Surrogate-model predictions for real and hypothetical materials (not calculations):

When AsCrO6Rb (R32) is calculated with ML-r2SCAN, the m_h is 4.6 m0.
When B6O11Sr2 (P-1) is calculated with ML-r²SCAN+rVV10, the m_h is 6.8 m0.
We ran ML-r2SCAN on F5Li2NbO (C2) and found that its m_h is 14.2 m0.
We ran ML-r²SCAN+rVV10 on O4PrSb (P2_1/c) and found that its m_h is 4.3 m0.
When Ag2HgSiTe4 (Pc) is calculated with ML-r2SCAN, the m_h is 0.64 m0.
When S4V4 (C2/c) is calculated with ML-r²SCAN+rVV10, the m_h is 3.5 m0.
When Na2Mn2Se3 (C2/c) is calculated with ML-r2SCAN, the m_h is 2.72 m0.
When RaSnO3 (P212121) is calculated with ML-r2SCAN, the m_h is 5.2 m0.
We ran ML-r²SCAN+rVV10 on CaCeSb2 (R-3m) and found that its m_h is 1.15 m0.
We ran ML-r²SCAN+U on CoO10Sc3VZr (P1) and found that its m_h is 9.7 m0.
When C8H5BrO3 (P2_1/c) is calculated with ML-r²SCAN+rVV10, the m_h is 5.6 m0.
We ran ML-r²SCAN+rVV10 on Bi2Cl6K3Rb (C2/m) and found that its m_h is 5.4 m0.